Estimates for ideal, clean interfaces

estimated r2SCAN+rVV10 predicts that Cu3Au(100) deposited on Hf2Te(001) has a work of separation per unit area of 1.85 J m⁻².
estimated r2SCAN+rVV10 gives C2/m NbAs2(20-1) on I41/a SrZnF4(101) (remark: this method failed a lab check: work of separation) a work of separation per unit area of 0.89 J m⁻².
estimated r2SCAN+rVV10 gives Li2O(111) deposited on NaLuS2(10-14) a work of separation per unit area of 0.61 J m⁻².
estimated r2SCAN+rVV10 gives TiSi(110) deposited on La2O2S(01-11) (remark: this method failed a lab check: work of separation) a work of separation per unit area of 1.19 J m⁻².
estimated r2SCAN+rVV10 predicts that NiB(111) deposited on TiSi(210) has a work of separation per unit area of 2.89 J m⁻².
estimated r2SCAN+rVV10 predicts that NbSe2(0001) deposited on Nb3B4(001) has a work of separation per unit area of 2.63 J m⁻².
estimated r2SCAN+rVV10 predicts that Pm-3m VIr3(110) on Pnna BiTaO4(010) (remark: this method failed a lab check: work of separation) has a work of separation per unit area of 1.72 J m⁻².
estimated r2SCAN+rVV10 predicts that MoC(10-10) deposited on BaPdS2(010) (remark: this method failed a lab check: work of separation) has a work of separation per unit area of 1.01 J m⁻².
estimated r2SCAN+rVV10 gives a film of Al(111) on Ta-terminated TaB2(0001) (remark: this method has passed no lab check, and failed one on pairs that react) an interface separation energy of 4.1 J m⁻².
estimated r2SCAN+rVV10 gives Cmc21 WP2(111) on R-3m KHoS2(10-14) (remark: this method failed a lab check: work of separation) a work of separation per unit area of 1.04 J m⁻².
estimated r2SCAN+rVV10 gives SrHBr(001) deposited on BeO(10-10) a work of separation per unit area of 0.56 J m⁻².
estimated r2SCAN+rVV10 gives Im-3m Ta(111) on P4/mmm TiAlN2(001) [rock salt (100)] a work of separation per unit area of 3.1 J m⁻².
estimated r2SCAN+rVV10 predicts that MgAl2C2(0001) deposited on InGaO3(10-10) has a work of separation per unit area of 2.05 J m⁻².
estimated r2SCAN+rVV10 predicts that Li2Te(110) deposited on ZrMo2O8(001) has a work of separation per unit area of 0.66 J m⁻².
estimated r2SCAN+rVV10 gives hexagonal Co(0001) deposited on ScPt3(111) a work of separation per unit area of 3.79 J m⁻².
estimated r2SCAN+rVV10 predicts that a film of Pb(001) on MoN(10−11) (remark: this method has passed no lab check, and failed one on pairs that react) has an interface separation energy of 1.6 J m⁻².
estimated r2SCAN+rVV10 gives BiI3(01-12) deposited on Cu2CdSnTe4(101) a work of separation per unit area of 0.32 J m⁻².
estimated r2SCAN+rVV10 predicts that ThTe(110) deposited on YSF(10-10) (remark: this method failed a lab check: work of separation) has a work of separation per unit area of 1.3 J m⁻².
estimated r2SCAN+rVV10 gives Na(100) deposited on Pb(111) a work of separation per unit area of 0.72 J m⁻².
estimated r2SCAN+rVV10 gives P6/mmm ZrB2(10-11) on Fm-3m ZrO2(110) (remark: this method failed a lab check: work of separation) a work of separation per unit area of 2.01 J m⁻².
estimated r2SCAN+rVV10 gives NbB2(10-11) deposited on IrO2(100) a work of separation per unit area of 3.88 J m⁻².
estimated r2SCAN+rVV10 predicts that I4/m XeIF7(001) on R-3m BaTiF6(10-10) has a work of separation per unit area of 0.24 J m⁻².
estimated r2SCAN+rVV10 gives P4132 Nb3Al2C(100) on Immm LiC(011) (remark: this method failed a lab check: work of separation) a work of separation per unit area of 1.69 J m⁻².
estimated r2SCAN+rVV10 gives hexagonal Co(10-10) deposited on BaAg2(011) a work of separation per unit area of 1.99 J m⁻².